Estimated by a model fitted to DFT

Within ML-HSE06, a N atom at an interstitial site beside Li substituting for Zn in zincite (ZnO) (remark: shallow levels aren't counted) is found to have a (+2/+1) level measured from the valence band maximum of 0.08 eV.